Machine-learning estimates, not calculations

According to ML-predicted HSE06 hybrid DFT, the V(O)-W(Hf) complex in ferroelectric orthorhombic hafnium oxide (remark: shallow levels aren't counted) has a transition level below conduction band (-3/-4) of 0.86 eV.

At the surrogate HSE06 hybrid DFT level, the H(i)-Co(i) complex in diamond cubic silicon (No. 227) (remark: shallow levels aren't counted) shows a transition level below conduction band (+2/0) of 1.08 eV.